To the reader: each result here is what a machine-learned model estimates the named functional would give, not a calculation or measurement. Some random noise has been added.

For Cu(111) bonded to corundum-type Al2O3(11-20) with H at 7.5 atoms per nm² in between (remark: this method failed a lab check: a work of adhesion's change between two substrates), the estimated r2SCAN+rVV10 relaxed work of separation is about 1.2 J/m2.
The estimated r2SCAN result for the energy of segregation (dopant at the optimal interface site minus dopant in the semiconductor) of one Sn atom in place of a host Si atom at the boundary between SiGe3(001) and a film of amorphous Hf0.7Ga0.3O1.85 (remark: an idealized interface; a learned potential made the glass) is -0.3 eV.
What does estimated HSE06 give for the pair dissociation energy (energy needed to split the neutral pair into isolated neutral defects) of H occupying one Si site paired with a single Li interstitial at nearest-neighbour distance in SiGe, ordered as zinc blende (the real alloy is random)? about 1.5 eV.
Estimated r2SCAN+rVV10 | the CoAl(110)/WSi-ended W5Si3-type W5Si3(110) stack with 0.42 ML of Cr between the layers (remark: this method has passed no lab check, and failed one on pairs that react) | separation energy per unit area (after relaxation, impurity kept on the side that minimizes the energy) | about 3.8 J/m²
Estimated HSE06 predicts the neutral complex binding energy for an extra Mn atom between lattice sites with a vacancy left by a missing La atom as its nearest neighbour in La2O3 (P-3m1) to be 6.65 eV.
According to estimated HSE06, the pairwise binding energy for one B atom in an interstitial position and one Cr atom in an interstitial position side by side in anatase TiO2 (remark: all defects neutral) equals -0.1 eV.
